ML-r²SCAN+rVV10 gives ScAlTe in P4/nmm, No. 129 a shear modulus G of 32 GPa.
ML-HSE gives P incorporated on the Te sublattice in ordered CdTe0.75Se0.25 in P-43m, No. 215 (remark: further charges may be stable) a (0/-) defect level above the top of the valence band of 0.1 eV.
ML-r²SCAN predicts that Ta7PS13(12-30) surface in P-6, No. 174 has a specific surface energy of 0.3 J/m^2.
ML-r²SCAN+rVV10 with HSE06 band edges predicts that the Y2MoO6 (100)/RuSb2 (110) interface has a valence band offset ΔEv (positive if lower in RuSb2) of -2.3 eV.